Ni2As2O7 [P1], at 300 K; ML-r2SCAN+U; lattice contribution to thermal conductivity in the isotopically pure limit 4 W/(m K)
BaCaGa4SnTe4Se6 [F222]; ML-r2SCAN; mean κ_lat at room temperature with no phonon–isotope scattering (r2SCAN phonon BTE) 0.5 W/(m K)
Al2TeS6 [C2/m], at a temperature of 300 K; ML-r2SCAN+rVV10; lattice contribution to thermal conductivity in the isotopically pure limit 8 W/(m K)
YScGeCl2 [R-3m], at 300 K; ML-r2SCAN+rVV10; lattice contribution to thermal conductivity in the isotopically pure limit 6 W/(m K)